Output of a DFT surrogate for possibly hypothetical materials (not first-principles results).

amorphous Si78N22 oxide
functional: ML-r2SCAN+rVV10
remark: a learned potential made the glass
cation coordination number (mean): 4.0

MgRuCuZn (Pmmm, #47)
functional: ML-DFT-r2SCAN
stiffness matrix element C44: 93 GPa

SnTaIr (Pnma, #62)
functional: ML-DFT-r2SCAN
daylight transmittance of a 10 nm film: 21 %

Ta2NbAg (Ama2, #40)
functional: ML-DFT-r2SCAN
daylight transmittance of a 10 nm film: 18 %

Pb2InBr5 (P21/c)
functional: ML-r2SCAN+rVV10
density-of-states mass of conduction electrons: 1.2 m0

Bi4V2O11 (P-1)
functional: ML-DFT-r2SCAN
K/G: 1.6

MnBiP2Se6 (R-3, #148)
functional: ML-r2SCAN and r2SCAN+rVV10
lattice contribution to the static dielectric constant: 8

Y8BiSb3Te4 (P-3, #147)
functional: ML-r2SCAN+rVV10
ρ: 6.3 g/cm^3

V6Mo5As (Immm, #71)
functional: ML-DFT-r2SCAN
interband ε2 at 1.5 eV: 42

La2CoPtB (P4/mmm)
functional: ML-DFT-r2SCAN
daylight transmittance of a 10 nm film: 27 %

PtHSCl (R3m, #160)
functional: ML-r2SCAN+rVV10
electron effective mass in the ab plane: 0.6 m0

interface of GaAsP (P content 25%) with Al0.375Ga0.625As0.75P0.25 grown on Si0.75Ge0.25(001)
functional: ML-HSE06+SOC
estimated Eg(second layer): 1.7 eV

Y8Ti5Tc3O28 (R-3m, #166)
functional: ML-DFT-HSE06
optical polarizability: 57 Å³ per formula unit

In(101) on a Pd2Si(0001) substrate
functional: ML-r2SCAN+rVV10
remark: this method failed a lab check
work of adhesion (lesser of the work of separation and twice the metal surface energy): 1.0 J/m^2

Hf3ZrNb56ZnIn3 (R-3m, #166)
functional: ML-DFT-r2SCAN
reflectivity (650 nm): 63 %

YCr2O4Br (P4/mmm)
functional: ML-DFT-r2SCAN
magnetization M: 0.00 μ_B/atom

amorphous Si48Al44B8 oxide
functional: ML-r2SCAN+rVV10
remark: a learned potential made the glass
avg. bond length: 1.68 Å

RbLuO2(0001) [R-3m]/LaAlO3(0001) [R-3c] heterojunction
functional: ML-r2SCAN+rVV10 with HSE06 band edges
conduction band discontinuity ΔEc (positive if higher in the film): 3.2 eV

La8NiRh2C (P2/m, #10)
functional: ML-DFT-r2SCAN
abs. cross section per particle volume (small sphere in water, 700–1350 nm): 6.2 μm²/μm³

Ce(111) on a Li3PO4(010) substrate
functional: ML-r2SCAN+rVV10
remark: this method failed a lab check
work of adhesion (lesser of the work of separation and twice the metal surface energy): 0.7 J/m^2

CaLaSn3W2Se10 (P6/mmm, #191)
functional: ML-r2SCAN+rVV10
minimum Drude plasma frequency over polarization directions: 0.9 eV

La8CrCu2RhAu4 (P4mm, #99)
functional: ML-DFT-r2SCAN
reflectance dip wavelength: 527 nm

C4H7SNBrCl (P-1, #2)
functional: ML-r2SCAN+SOC
α (VB spin splitting): 0.000 eV Å

K5La4Si4O16F (I-4, #82), temp. 300 K
functional: ML-DFT-r2SCAN
percentage of lattice thermal conductivity from wave-like tunnelling: 21

FePt4CuAl2 (P4/mmm)
functional: ML-DFT-r2SCAN
average interband ε₂ between 800 and 2500 nm: 26

Ca3Co9Sb2 (Immm, #71)
functional: ML-DFT-r2SCAN
average interband ε₂ between 800 and 2500 nm: 38

Sr2SiS4 (Ama2, #40)
functional: ML-r2SCAN+rVV10
estimated band gap volume deformation potential: 0.4 eV

CaGaRhMo3 (Pmma, #51)
functional: ML-DFT-r2SCAN
average elastic wave velocity vm: 3.0 km s⁻¹

Er2TeS2 (Immm, #71)
functional: ML-r2SCAN+SOC
remark: 4f levels left out
r2SCAN-calculated gap including spin-orbit effects: 2.0 eV

Cd4GdGaO8 (P2/m, #10)
functional: ML-r2SCAN shifted to the HSE06 gap
direct absorption onset at α = 1 μm⁻¹: 2.1 eV

RhCl2Br (C2/m)
functional: ML-DFT-HSE06
estimated lowest direct energy gap with spin–orbit effects: 2.8 eV

I4/mcm KN3(100) on P63/mmc Na3As(10-10)
functional: ML-r2SCAN+rVV10 with HSE06 band edges
conduction band discontinuity ΔEc (positive if higher in the film): 1.9 eV